All results below come from a machine-learned surrogate that estimates what the named method would give; none is a calculation or measurement. Some random noise has been added.

Evaluating the complex binding energy (sum of the two neutral formation energies minus that of the neutral pair) for a defect pair in Hf0.5Zr0.5O2 in hafnia's polar orthorhombic form, with Hf and Zr in alternate (001) planes with the Ba-on-Hf substitution next to the Al interstitial with surrogate HSE06 gives 6.1 eV.
The defect-defect binding energy for the defect formed when the Ca vacancy captures one Zn atom in an interstitial position in fluorite CaF2 (remark: all defects neutral), according to surrogate HSE06, is about 9.9 eV.
Note on Sb substituting for O with a single P atom replacing O as its nearest neighbour in rutile TiO2: complex binding energy (sum of the two neutral formation energies minus that of the neutral pair) with surrogate HSE06 is 0.36 eV.
In surrogate HSE06, the defect binding energy (pair and separate parts all uncharged, positive means bound) associated with the first-neighbour pair formed by substitutional Pd on the Ga site and Ni at an interstitial site in GaP (F-43m) is 0.97 eV.
Applied to a defect pair in bulk 2H-WS2 with one Na atom in place of a host W atom next to Br on the S sublattice, surrogate HSE06 gives the neutral-state binding energy as about 1.9 eV.
Q: What is the surrogate HSE06 binding energy (cost of moving the two defects far apart, all species neutral) for La at a site normally held by Sc next to an extra Al atom between lattice sites in bixbyite Sc2O3? A: about 0.7 eV.
Based on surrogate HSE06, the defect-defect binding energy for the Sb_Cd substitutional defect and the Cd monovacancy in adjacent positions in the zinc-blende CdTe lattice (remark: all defects neutral) is estimated at about 1.6 eV.
If surrogate HSE06 is used for a complex of one Nb atom in an interstitial position and a single Pd atom replacing B at nearest-neighbour separation in cubic BN, the resulting binding energy (energy released when two neutral defects form a neutral pair) is about 3.01 eV.
Entry for substitutional Hf on the Zn site next to the Cl_O substitutional defect in wurtzite ZnO: surrogate HSE06 neutral-state binding energy = -1.59 eV.
With surrogate HSE06, the binding energy (cost of moving the two defects far apart, all species neutral) for the Br_O substitutional defect with an extra F atom between lattice sites as its nearest neighbour in β-Ga2O3 is 1.9 eV.
Modelling substitutional Te on the O site directly beside the Sr_In substitutional defect in In2O3 (Ia-3) with surrogate HSE06, one finds that the association energy (energy released on pairing, with all species neutral) is about 1.6 eV.
Estimated pair binding strength (energy by which the neutral pair lies below its separate neutral constituents) for one Cr atom in an interstitial position and the Fe_N substitutional defect in adjacent positions in the orthorhombic Si2N2O lattice (surrogate HSE06): 4.0 eV.
If surrogate HSE06 is used for the W interstitial trapped at a vacant As site in BAs, the resulting defect binding energy (pair and separate parts all uncharged, positive means bound) is 4.40 eV.
System: Na substituting for C directly beside Sn at a site normally held by C in C (Fd-3m) (remark: all defects neutral); functional: surrogate HSE06; binding energy: 4.7 eV.
For anatase TiO2 with C occupying one O site sitting right next to B at an interstitial site, the pairing energy (isolated neutral defects minus neutral pair, positive if bound) at the surrogate HSE06 level of theory is 3.95 eV.
The surrogate HSE06 prediction for the association energy (energy released on pairing, with all species neutral) of an extra S atom between lattice sites and substitutional N on the O site on neighbouring sites in rutile GeO2 is about 2.1 eV.
Within the surrogate HSE06 approximation, the defect-pair binding energy (all species neutral, positive for attraction) for a defect pair in InGaAs2 with Sb substituting for As next to one Ba atom in place of a host In atom takes the value about 0.41 eV.
For wurtzite GaN with a single Al atom replacing Ga sitting right next to Ti at a site normally held by Ga (remark: all defects neutral), surrogate HSE06 gives the defect-defect binding energy as 0.9 eV.
